Approximate values: calculated results with some random noise added.

The approximate r2SCAN result for the minimum computed energy of the pair at 5.68 Å relative to the pair at its shortest separation (total charge 0) of an In substitutional neighboring a Bi substitutional in Ge is about 0.2 eV.
Using approximate HSE06, we find that the binding energy of the complex for neutral pair from neutral constituents (energy released on pairing) for Si substituting for B neighboring Mg substituting for B in hexagonal BN is 3.81 eV.
For a system consisting of Mg in place of Ge or Si at the interface of Ge on Si(110) (1.59×10¹⁴ per cm²), the approximate r2SCAN E(impurity at interface) − E(impurity in bulk Si) is about -1.0 eV.
The approximate r2SCAN result for the valence band lineup (Si$_{0.5}$Ge$_{0.5}$ measured from Si) of the Si$_{0.5}$Ge$_{0.5}$/Si(111) heterointerface (remark: the alloy is an ordered stand-in) is 0.34 eV.
Our approximate PBE0 estimate of the charge-state transition level (3-/4-) referenced to the VBM for Ti substituting for Al neighboring Ge substituting for Al in α-Al$_2$O$_3$ (R$\bar{3}$c) (remark: some electrons of Ge_Al–Ti_Al(-3) may be the host's own) is 7.9 eV.
The approximate r²SCAN+rVV10 with HSE06 band edges functional places the valence band lineup (NaHoS$_2$ measured from MgF$_2$) for the NaHoS$_2$(0001)/MgF$_2$(110) interface (remark: 4f levels left out) at 7.60 eV.
The approximate HSE06 prediction for the metastable charge-state transition level (5+/4+) under the CBM of C substituting for O neighboring C substituting for O in monoclinic ZrHfO$_4$ (Pc, alloy in an ordered configuration) (remark: a level of C_O–C_O may be missing) is about 4.43 eV.
System: a missing Ga atom neighboring Cd substituting for Ga in GaP (remark: Cd_Ga–v_Ga(0) can rearrange into a lower defect; the host may rearrange around Cd_Ga–v_Ga(0); Cd_Ga–v_Ga can rearrange into a lower defect; v_Ga can rearrange into a lower defect); functional: approximate HSE06; binding energy of the complex for neutral pair from neutral constituents (energy released on pairing): about 1.58 eV.
The value we adopt for the approximate HSE06 binding energy of the complex for neutral pair from neutral constituents (energy released on pairing) of In on Sn's site next to Na on Sn's site in alpha-SnO (P4/nmm) is -0.67 eV.
For the conduction band lineup (LaOI measured from phosphorene) of a vertical LaOI/phosphorene heterostructure of monolayers, approximate r²SCAN+rVV10 with HSE06 band edges yields about 1.12 eV.
